Estimates, from a fitted model

Columns: ML-estimated Young's modulus E [GPa]; ML-estimated Debye temperature [kelvin]; ML-estimated formation enthalpy [eV/atom]; ML-estimated melting temperature [kelvins]; ML-estimated polycrystalline bulk modulus [GPa]
Mo5Ge1.89P1.11, 300 440 -0.31 2056 242
Ce0.74Nd0.26B6, 280 680 -0.53 2884 174
TiHf4CeN4 (Fm-3m), 290 380 -1.63 2727 196
Ti0.87Ta0.13C, 480 830 -0.96 3185 253
Fe2Dy2C3, 170 390 -0.42 1846 151
MgHf2C, 170 330 -0.59 2144 117
ZrMgTaTiVC5, 370 630 -0.66 2555 218
Tb0.2Gd1.8O3, 160 380 -3.79 2475 137
Sr12Zn17O29, 140 410 -2.33 1795 110
CaY, 35 230 -0.03 1257 27.9
V8Pt41, 250 280 -0.22 1721 260
W2Ge, 280 350 0.05 2180 273
SV2, 220 510 -0.76 1908 155
Ni0.51Sc0.49, 130 390 -0.48 1606 112
Ga0.26Mn3Sn0.74C, 170 380 -0.12 1377 126
vanadium digermanide, 250 490 -0.17 1442 135
Ir2BeEr2Na2O9, 140 360 -2.30 1552 124
Y1.8Mn0.2O3, 180 500 -3.76 2360 151
Hf2Al4C5, 320 610 -0.59 2510 187
dichromium carbide, 330 660 -0.16 1942 242
TiP2, 240 640 -0.88 1630 151
NbNd2NaO6, 140 400 -3.26 2133 103
Sc9Yb2Te6, 90 250 -1.13 1918 64
hafnium pyroarsenate, 110 400 -2.18 1614 75
Ta0.2Fe0.8, 250 380 -0.10 1806 185
KB5Se8, 31 200 -0.38 837 21.5
CdBaSi, 65 240 -0.39 1247 40.4
Ti0.95W0.05C, 470 890 -0.95 3264 248
Sc2CdSi2, 160 450 -0.68 1747 95
Sn1.17Ti0.83O4, 270 630 -2.49 1886 200
Si3Pt7, 190 270 -0.62 1564 228
Hf0.43Nb0.57B2, 546 760 -0.89 3323 272